Surrogate-model predictions.

amorphous La₀.₄₇Si₀.₃₇Ba₀.₁₆O₁.₆ / ML-r2SCAN (remark: a learned potential made the glass) / static dielectric constant 15.6
amorphous Ge20As24Te46Se10 / ML-r2SCAN (remark: a learned potential made the glass) / static dielectric constant 19.5
amorphous Sb13Ge14Te47Se26 / ML-r2SCAN (remark: a learned potential made the glass) / static dielectric constant 23.9
amorphous Ti52Si32Ta16 oxide / ML-r2SCAN (remark: a learned potential made the glass) / static dielectric constant 13.7
amorphous 30.7Al$_{2}$O$_{3}$-54.9SrO-14.4HfO$_{2}$ (mol%) / ML-r2SCAN (remark: a learned potential made the glass) / static dielectric constant 11.3
amorphous Ti₀.₄₅Zr₀.₃₃La₀.₂₂O₁.₈₉ / ML-r2SCAN (remark: a learned potential made the glass) / static dielectric constant 25.8
amorphous Si₀.₈₁Ta₀.₁₂Zr₀.₀₇O₂.₀₆ / ML-r2SCAN (remark: a learned potential made the glass) / static dielectric constant 5.19
amorphous Zn66Si18Hf16 oxide / ML-r2SCAN (remark: a learned potential made the glass) / static dielectric constant 12.2
amorphous Ge₀.₁₂Te₀.₀₉Se₀.₆₁S₀.₁₈ / ML-r2SCAN (remark: a learned potential made the glass) / static dielectric constant 8.9
amorphous Y₀.₅₄Pb₀.₄₆O₁.₂₇ / ML-r2SCAN (remark: a learned potential made the glass) / static dielectric constant 19.2
amorphous Ni93Mg7 oxynitride with 15% N / ML-r2SCAN (remark: a learned potential made the glass) / static dielectric constant 13.1
amorphous Si₀.₆₆Bi₀.₂₃Mg₀.₁₁O₁.₇₈ / ML-r2SCAN (remark: a learned potential made the glass) / static dielectric constant 7.7
amorphous 36.1Al$_{2}$O$_{3}$-40.8SrO-23.1MgO (mol%) / ML-r2SCAN (remark: a learned potential made the glass) / static dielectric constant 9.9
amorphous La₀.₄₇Ta₀.₃₂Te₀.₀₉Se₀.₁₂ / ML-r2SCAN (remark: a learned potential made the glass) / static dielectric constant 20.9
amorphous Ga₀.₄₉Ge₀.₃₁In₀.₁₆Al₀.₀₄O₁.₆₆ / ML-r2SCAN (remark: a learned potential made the glass) / static dielectric constant 10.9
amorphous Sn₀.₇₂Mg₀.₁₂Zn₀.₁₁In₀.₀₅O₁.₇₅ / ML-r2SCAN (remark: a learned potential made the glass) / static dielectric constant 14.4
amorphous Zr₀.₅Ti₀.₃₁Si₀.₁₉O₂ / ML-r2SCAN (remark: a learned potential made the glass) / static dielectric constant 19.1
amorphous Zr₀.₅₁Al₀.₄₅B₀.₀₄O₁.₇₆ / ML-r2SCAN (remark: a learned potential made the glass) / static dielectric constant 16.2
amorphous silicon-carbon-nitrogen-hydrogen (66 at.% Si, 9 at.% C, 5 at.% N and 20 at.% H, 2.295 g/cc) / ML-r2SCAN (remark: a learned potential made the glass) / static dielectric constant 14.8
amorphous silicon strontium oxynitride (Sr/(Si+Sr) = 0.15, N/(N+O) = 0.19) / ML-r2SCAN (remark: a learned potential made the glass) / static dielectric constant 6.32
amorphous hafnium silicon titanium oxynitride (Si/(Hf+Si+Ti) = 0.18, Ti/(Hf+Si+Ti) = 0.15, N/(N+O) = 0.5) / ML-r2SCAN (remark: a learned potential made the glass) / static dielectric constant 22.2
amorphous 86.8ZrO$_{2}$-5.8Y$_{2}$O$_{3}$-7.4TiO$_{2}$ (mol%) / ML-r2SCAN (remark: a learned potential made the glass) / static dielectric constant 23.6
amorphous 61Ta$_{2}$O$_{5}$-23Li$_{2}$O-16B$_{2}$O$_{3}$ (mol%) / ML-r2SCAN (remark: a learned potential made the glass) / static dielectric constant 15.2
amorphous Si₀.₅₉B₀.₃₁Mg₀.₁O₁.₇₅ / ML-r2SCAN (remark: a learned potential made the glass) / static dielectric constant 4.16
amorphous Ni55Y45 oxide / ML-r2SCAN (remark: a learned potential made the glass) / static dielectric constant 16.3
amorphous Ga₀.₅Ge₀.₂₇Sn₀.₂₃O₁.₇₅ / ML-r2SCAN (remark: a learned potential made the glass) / static dielectric constant 11.3
amorphous Si87Mg13 oxynitride with 14% N / ML-r2SCAN (remark: a learned potential made the glass) / static dielectric constant 5.16
amorphous Zn₀.₅In₀.₃Mg₀.₁₄Hf₀.₀₆O₁.₂₁ / ML-r2SCAN (remark: a learned potential made the glass) / static dielectric constant 14.2
amorphous Al₀.₇Zr₀.₁₈Lu₀.₀₇Si₀.₀₅O₁.₆₁ / ML-r2SCAN (remark: a learned potential made the glass) / static dielectric constant 11.1
amorphous Sn51Se26Na23 oxide / ML-r2SCAN (remark: a learned potential made the glass) / static dielectric constant 11.3
amorphous Sn₀.₅₂W₀.₃In₀.₁₈O₂.₂₁ / ML-r2SCAN (remark: a learned potential made the glass) / static dielectric constant 13.9
amorphous Y–S (20 at.% Y and 80 at.% S) / ML-r2SCAN (remark: a learned potential made the glass) / static dielectric constant 11.1